a-HfO₂–B₂O₃–Sc₂O₃ (68.4 mol% HfO₂, 28.3 mol% B₂O₃, 3.3 mol% Sc₂O₃) / ML-r2SCAN+rVV10 (remark: a learned potential made the glass) / Young's modulus of elasticity: 109 GPa
amorphous Sb29Se39Te32 / ML-r2SCAN+rVV10 (remark: a learned potential made the glass) / Young's modulus of elasticity: 20 GPa
a-Ga₂O₃–HfO₂–SrO (29.9 mol% Ga₂O₃, 44.2 mol% HfO₂, 26 mol% SrO) / ML-r2SCAN+rVV10 (remark: a learned potential made the glass) / Young's modulus of elasticity: 100 GPa
amorphous Ti49La37Hf14 oxide / ML-r2SCAN+rVV10 (remark: a learned potential made the glass) / Young's modulus of elasticity: 104 GPa
a-Zr₀.₅₃W₀.₂Si₀.₁₆Sr₀.₁₁O₁.₁₃N₀.₆₄ / ML-r2SCAN+rVV10 (remark: a learned potential made the glass) / Young's modulus of elasticity: 113 GPa
a-Al₂O₃–ZrO₂–La₂O₃ (75.7 mol% Al₂O₃, 19.8 mol% ZrO₂, 4.5 mol% La₂O₃) / ML-r2SCAN+rVV10 (remark: a learned potential made the glass) / Young's modulus of elasticity: 147 GPa
amorphous Zn40Ge24Si23S13 oxide / ML-r2SCAN+rVV10 (remark: a learned potential made the glass) / Young's modulus of elasticity: 64 GPa
a-Ge₃₉Sb₁₈Te₄₃ (at.%) / ML-r2SCAN+rVV10 (remark: a learned potential made the glass) / Young's modulus of elasticity: 30 GPa
a-GeO₂–Ga₂O₃ (97.4 mol% GeO₂, 2.6 mol% Ga₂O₃) / ML-r2SCAN+rVV10 (remark: a learned potential made the glass) / Young's modulus of elasticity: 43 GPa
amorphous Ge21As35Te35Ga9 / ML-r2SCAN+rVV10 (remark: a learned potential made the glass) / Young's modulus of elasticity: 29 GPa
a-TiO₂–Al₂O₃–La₂O₃ (74.2 mol% TiO₂, 18.2 mol% Al₂O₃, 7.5 mol% La₂O₃) / ML-r2SCAN+rVV10 (remark: a learned potential made the glass) / Young's modulus of elasticity: 124 GPa
a-Si₀.₆₁Zr₀.₁₆La₀.₁₅B₀.₀₈O₁.₃₇N₀.₃₄ / ML-r2SCAN+rVV10 (remark: a learned potential made the glass) / Young's modulus of elasticity: 90 GPa
amorphous Zr52Sc37La11 oxide / ML-r2SCAN+rVV10 (remark: a learned potential made the glass) / Young's modulus of elasticity: 131 GPa
amorphous Co₅₇Nb₂₉Ni₇Mo₇ alloy (at.%) / ML-r2SCAN meta-GGA (remark: a learned potential made the glass; the modulus is about 15% above a fully relaxed glass's) / Young's modulus of elasticity: 151 GPa
a-ZnO–SnO₂–WO₃ (50 mol% ZnO, 34 mol% SnO₂, 16 mol% WO₃) / ML-r2SCAN+rVV10 (remark: a learned potential made the glass) / Young's modulus of elasticity: 95 GPa
a-Al₂O₃–Y₂O₃–HfO₂–Ta₂O₅ (30 mol% Al₂O₃, 25 mol% Y₂O₃, 33.3 mol% HfO₂, 11.7 mol% Ta₂O₅) / ML-r2SCAN+rVV10 (remark: a learned potential made the glass) / Young's modulus of elasticity: 129 GPa